Estimates, from a fitted model

For each compound: ML-estimated room-temperature thermal conductivity [W/m·K]; ML-estimated bulk modulus [GPa]; ML-estimated highest Γ-point phonon frequency [cm⁻¹]; ML-estimated thermal expansion coefficient [10⁻⁶ K⁻¹]; ML-estimated Young modulus [GPa]
Ge$_5$As$_3$Nd$_2$, 8.4 80 253 12 110
CuNb$_3$I$_8$Br, 0.80 24 270 22 33
Ag$_3$KS$_2$, 0.470 41 251 27 37
CrAs$_2$, 6.4 120 319 12 200
Cu3NbS3.95Se0.05, 3.86 43 432 12 62
MgGeP$_2$, 21.5 71 404 4.3 90
Co$_2$Mn$_2$Sr, 5.7 63 283 16 80
Cd$_{0.57}$Mn$_{0.43}$Te, 1.52 37 182 6.2 35
Cu$_{0.42}$Bi$_{1.6}$Sb$_{0.4}$Se$_3$, 0.61 41 194 15 43
ScLaSe$_3$, 1.29 68 261 13 80
S$_2$Sm, 2.06 90 368 14 110
CsLiDy6Hf6O22, 1.79 160 798 7.6 210
In$_{0.95}$Al$_{0.05}$GeTe$_3$, 0.67 33 309 14 37
Cu0.88Ag0.1In0.2Sb0.8Te2, 0.85 38 186 15 47
SrFPbBiSe$_3$, 0.67 43 225 18 57
NiSb$_2$Se$_6$, 1.55 40 255 16 47